Surrogate-model predictions for materials that may not exist (not calculations):

Q: What does ML-r²SCAN+rVV10 give for (TiO₂)₀.₇₉₈(La₂O₃)₀.₁₁₆(Ta₂O₅)₀.₀₄(GeO₂)₀.₀₄₆ glass (remark: a learned potential made the glass)?
A: The mass density (ρ) is 4.91 g/cm^3.

Task: estimate the ML model of a learned potential result for amorphous Al87Ti13 oxide.
Answer: mass density (ρ) 3.12 g/cm^3